yttrium oxide (Y₂O₃) [P2₁/c, monoclinic], oxygen vacancy diffusion, ion charge: -2, path: the easiest
functional: ML-r2SCAN on a learned potential's paths
migration barrier: 0.68 eV

SeTe₃Zn₄ [P4̄3m, cubic], migration of the selenium interstitial, path: the easiest
functional: ML-HSE06 on a learned potential's paths
migration barrier: 0.69 eV

barium zirconate (BaZrO₃) [Pnma, orthorhombic], oxygen vacancy diffusion, ion charge: -2, path: the easiest
functional: ML-r2SCAN on a learned potential's paths
migration barrier: 0.60 eV

Ca3GeO [Pm-3m], O migration by the vacancy mechanism, charge: -2, path: the easiest
functional: ML-r2SCAN on a learned potential's paths
migration barrier: 3.92 eV